{"formula": "β-Al1.25Ga0.75O3/β-Al1.25In0.5Ga0.25O3 on β-Al0.25Ga1.75O3(−201)", "xc": "an ML model of a dielectric-dependent hybrid + spin-orbit coupling", "remark": "this method failed a lab check", "CBO (β-Al1.25In0.5Ga0.25O3 − β-Al1.25Ga0.75O3) [eV]": -0.47}
{"formula": "interface of β-AlGaO3 with β-Al1.5Ga0.5O3, pseudomorphic on β-Al1.25In0.5Ga0.25O3(−201)", "xc": "an ML model of a dielectric-dependent hybrid + spin-orbit coupling", "remark": "this method failed a lab check", "CBO (β-Al1.5Ga0.5O3 − β-AlGaO3) [eV]": 0.38}
{"formula": "interface of β-Al0.5In0.25Ga1.25O3 with β-Al1.5Ga0.5O3, pseudomorphic on β-In0.25Ga1.75O3(010)", "xc": "an ML model of a dielectric-dependent hybrid + spin-orbit coupling", "remark": "this method failed a lab check", "CBO (β-Al1.5Ga0.5O3 − β-Al0.5In0.25Ga1.25O3) [eV]": 1.14}
{"formula": "interface of LaSc0.75In0.25O3 with KTa0.75Nb0.25O3, pseudomorphic on KTa0.25Nb0.75O3(001)", "xc": "an ML model of a dielectric-dependent hybrid + spin-orbit coupling", "remark": "this method failed a lab check", "CBO (KTa0.75Nb0.25O3 − LaSc0.75In0.25O3) [eV]": -3.08}
{"formula": "interface of SrHfO3 with PbHf0.75Sn0.25O3, pseudomorphic on KTaO3(001)", "xc": "an ML model of a dielectric-dependent hybrid + spin-orbit coupling", "remark": "this method failed a lab check", "CBO (PbHf0.75Sn0.25O3 − SrHfO3) [eV]": -2.17}
{"formula": "interface of Ba0.5Sr0.5Hf0.5Sn0.5O3 with LaYO3, pseudomorphic on KTaO3(001)", "xc": "an ML model of a dielectric-dependent hybrid + spin-orbit coupling", "remark": "this method failed a lab check", "CBO (LaYO3 − Ba0.5Sr0.5Hf0.5Sn0.5O3) [eV]": 0.67}
{"formula": "interface of BaSnO3 with LaLu0.75Y0.25O3, pseudomorphic on KTaO3(001)", "xc": "an ML model of a dielectric-dependent hybrid + spin-orbit coupling", "remark": "this method failed a lab check", "CBO (LaLu0.75Y0.25O3 − BaSnO3) [eV]": 3.95}
{"formula": "interface of β-Al1.5Ga0.5O3 with β-Al1.25Ga0.75O3, pseudomorphic on β-Ga2O3(−201)", "xc": "an ML model of a dielectric-dependent hybrid + spin-orbit coupling", "remark": "this method failed a lab check", "CBO (β-Al1.25Ga0.75O3 − β-Al1.5Ga0.5O3) [eV]": -0.18}
{"formula": "interface of PbTiO3 with AgTaO3, pseudomorphic on NdScO3(001)", "xc": "an ML model of a dielectric-dependent hybrid + spin-orbit coupling", "remark": "this method failed a lab check", "CBO (AgTaO3 − PbTiO3) [eV]": 0.39}
{"formula": "β-In0.5Ga1.5O3/β-Al0.25In0.25Ga1.5O3 on β-Ga2O3(010)", "xc": "an ML model of a dielectric-dependent hybrid + spin-orbit coupling", "remark": "this method failed a lab check", "CBO (β-Al0.25In0.25Ga1.5O3 − β-In0.5Ga1.5O3) [eV]": 0.49}
{"formula": "interface of β-Al0.75Ga1.25O3 with β-AlGaO3, pseudomorphic on β-Al0.5Ga1.5O3(−201)", "xc": "an ML model of a dielectric-dependent hybrid + spin-orbit coupling", "remark": "this method failed a lab check", "CBO (β-AlGaO3 − β-Al0.75Ga1.25O3) [eV]": 0.26}
{"formula": "interface of β-In0.5Ga1.5O3 with β-Al0.5In0.5GaO3, pseudomorphic on β-Al0.75Ga1.25O3(−201)", "xc": "an ML model of a dielectric-dependent hybrid + spin-orbit coupling", "remark": "this method failed a lab check", "CBO (β-Al0.5In0.5GaO3 − β-In0.5Ga1.5O3) [eV]": 0.27}
{"formula": "interface of KTa0.5Nb0.5O3 with LaAl0.5In0.5O3, pseudomorphic on PbSnO3(001)", "xc": "an ML model of a dielectric-dependent hybrid + spin-orbit coupling", "remark": "this method failed a lab check", "CBO (LaAl0.5In0.5O3 − KTa0.5Nb0.5O3) [eV]": 2.71}
{"formula": "interface of SrHfO3 with KNbO3, pseudomorphic on CaZrO3(001)", "xc": "an ML model of a dielectric-dependent hybrid + spin-orbit coupling", "remark": "this method failed a lab check", "CBO (KNbO3 − SrHfO3) [eV]": -3.02}
{"formula": "interface of β-Al0.75Ga1.25O3 with β-Al1.25In0.25Ga0.5O3, pseudomorphic on β-In0.25Ga1.75O3(001)", "xc": "an ML model of a dielectric-dependent hybrid + spin-orbit coupling", "remark": "this method failed a lab check", "CBO (β-Al1.25In0.25Ga0.5O3 − β-Al0.75Ga1.25O3) [eV]": 0.06}
{"formula": "interface of Ba0.5Pb0.5ZrO3 with KTa0.75Nb0.25O3, pseudomorphic on PbSn0.5Ti0.5O3(001)", "xc": "an ML model of a dielectric-dependent hybrid + spin-orbit coupling", "remark": "this method failed a lab check", "CBO (KTa0.75Nb0.25O3 − Ba0.5Pb0.5ZrO3) [eV]": -1.42}
{"formula": "LaAl0.5Y0.5O3/BiAl0.25Sc0.75O3 on SrZr0.75Sn0.25O3(001)", "xc": "an ML model of a dielectric-dependent hybrid + spin-orbit coupling", "remark": "this method failed a lab check", "CBO (BiAl0.25Sc0.75O3 − LaAl0.5Y0.5O3) [eV]": -2.44}
{"formula": "interface of BaZr0.75Sn0.25O3 with YAl0.5Sc0.5O3, pseudomorphic on KNb0.5Sb0.5O3(001)", "xc": "an ML model of a dielectric-dependent hybrid + spin-orbit coupling", "remark": "this method failed a lab check", "CBO (YAl0.5Sc0.5O3 − BaZr0.75Sn0.25O3) [eV]": 1.28}
{"formula": "interface of β-Al0.5In0.5GaO3 with β-Al0.5Ga1.5O3, pseudomorphic on β-Al0.5In0.5GaO3(001)", "xc": "an ML model of a dielectric-dependent hybrid + spin-orbit coupling", "remark": "this method failed a lab check", "CBO (β-Al0.5Ga1.5O3 − β-Al0.5In0.5GaO3) [eV]": 0.26}
{"formula": "interface of β-Al0.75Ga1.25O3 with β-Al1.25In0.5Ga0.25O3, pseudomorphic on β-Al0.25Ga1.75O3(010)", "xc": "an ML model of a dielectric-dependent hybrid + spin-orbit coupling", "remark": "this method failed a lab check", "CBO (β-Al1.25In0.5Ga0.25O3 − β-Al0.75Ga1.25O3) [eV]": -0.43}
{"formula": "PbHf0.75Sn0.25O3/BaTiO3 on PbHfO3(001)", "xc": "an ML model of a dielectric-dependent hybrid + spin-orbit coupling", "remark": "this method failed a lab check", "CBO (BaTiO3 − PbHf0.75Sn0.25O3) [eV]": -0.89}
{"formula": "interface of SrSnO3 with La0.5Bi0.5InO3, pseudomorphic on SrGeO3(001)", "xc": "an ML model of a dielectric-dependent hybrid + spin-orbit coupling", "remark": "this method failed a lab check", "CBO (La0.5Bi0.5InO3 − SrSnO3) [eV]": 0.66}
{"formula": "interface of KNb0.5Sb0.5O3 with Sr0.5Pb0.5Sn0.75Ti0.25O3, pseudomorphic on Ba0.5Pb0.5Hf0.25Sn0.75O3(001)", "xc": "an ML model of a dielectric-dependent hybrid + spin-orbit coupling", "remark": "this method failed a lab check", "CBO (Sr0.5Pb0.5Sn0.75Ti0.25O3 − KNb0.5Sb0.5O3) [eV]": 0.59}
{"formula": "NaNb0.75Sb0.25O3/BaTiO3 on LSAT(001)", "xc": "an ML model of a dielectric-dependent hybrid + spin-orbit coupling", "remark": "this method failed a lab check", "CBO (BaTiO3 − NaNb0.75Sb0.25O3) [eV]": 0.06}